{"compound": "polonium(IV) oxide", "space_group": "Pbca, no. 61", "method": "ML-DFT (r2SCAN)", "stiffness coefficient c66 [GPa]": 40}
{"compound": "LaMgPd2Al", "space_group": "P4/nmm, no. 129", "method": "ML-DFT (r2SCAN)", "K [GPa]": 85}
{"compound": "Cu8Eu", "space_group": "I4/mmm, no. 139", "method": "ML-DFT (r2SCAN)", "longitudinal sound velocity [km s⁻¹]": 4.3}
{"compound": "Sb2P3Te9", "space_group": "P2_1/c, no. 14", "method": "ML-r²SCAN+rVV10", "predicted dE_g/d ln V [eV]": 2.3}
{"compound": "Al4PdAu3", "space_group": "R-3m, no. 166", "method": "ML-DFT (r2SCAN)", "ΔE_f with SOC [eV atom⁻¹]": -0.5}
{"compound": "Ca3Np2O9", "space_group": "R-3c, no. 167", "method": "ML-r²SCAN+rVV10", "magnetization [T]": 0.07}
{"compound": "HfZr4Pd3Au16", "space_group": "R-3m, no. 166", "method": "ML-DFT (r2SCAN)", "largest phonon DOS gap [cm^-1]": 6}
{"compound": "HgHf(PO4)2", "space_group": "C2/m, no. 12", "method": "ML-DFT (r2SCAN)", "predicted smallest direct gap including spin–orbit coupling (SOC) [eV]": 4.0}
{"compound": "NdPtPb2", "space_group": "Cm, no. 8", "method": "ML-DFT (r2SCAN)", "CIELAB lightness": 80}
{"compound": "Cu2NiWS6", "space_group": "P2_1, no. 4", "method": "ML-r²SCAN+rVV10", "magnitude of the spin polarization at the Fermi level [%]": 1}
{"compound": "ScYZnAl", "space_group": "R-3m", "method": "ML-DFT (r2SCAN)", "atomization energy per atom with SOC [eV atom⁻¹]": 3.7}
{"compound": "Rb2PuO2Cl4", "space_group": "C2/m", "method": "ML-r²SCAN shifted to the HSE06 gap", "birefringence at 589 nm": 0.09}
{"compound": "Tl3AuI6", "space_group": "P2_1/c, no. 14", "method": "ML-r²SCAN+rVV10", "cohesive energy [eV atom⁻¹]": 2.4}
{"compound": "LaCu2Ga2", "space_group": "I4/mmm, no. 139", "method": "ML-DFT (r2SCAN)", "optical dielectric constant (imaginary part, 633 nm)": 13}
{"compound": "Sr3HgGe2Te", "space_group": "P6_3/m, no. 176", "method": "ML-DFT (r2SCAN)", "magnetization M [μB/atom]": 0.00}
{"compound": "Cu2ZnSnS4(100) (I-4) with a Si3N4(10-10) (P31c) overlayer", "method": "ML-r²SCAN+rVV10", "interface dipole (ID) [eV]": 0.1}
{"compound": "Ba4Al2Pd4Rh7", "space_group": "P-43m, no. 215", "method": "ML-DFT (r2SCAN)", "r.m.s. Fermi speed [×10⁵ m/s]": 2.7}
{"compound": "Sc6Zn2InGa10O3", "space_group": "P-4m2, no. 115", "method": "ML-DFT (r2SCAN)", "unscreened Drude plasma energy [eV]": 3.8}
{"compound": "RbVCl6", "space_group": "P2_1/m, no. 11", "method": "ML-r²SCAN+rVV10", "ΔE_f with SOC [eV atom⁻¹]": -1.5}
{"compound": "DyNiBi", "space_group": "F-43m", "method": "ML-DFT (r2SCAN)", "polaronic hole mass [m0]": 0.27}
{"compound": "Ba2TiO2S2", "space_group": "I4/mmm", "method": "ML-r²SCAN + spin-orbit coupling", "spin splitting of the valence band [meV]": 0.0}
{"compound": "Mn3CrRu", "space_group": "C2/m, no. 12", "method": "ML-DFT (r2SCAN)", "maximum Drude plasma frequency [eV]": 3.0}
{"compound": "EuNi9Si2", "space_group": "I41/amd", "method": "ML-DFT (r2SCAN)", "spin polarization P of the electric current [%]": -15}
{"compound": "Bi2MoO6", "space_group": "Aea2, no. 41", "method": "ML-DFT (r2SCAN)", "effective LO phonon energy ħω_LO [meV]": 53}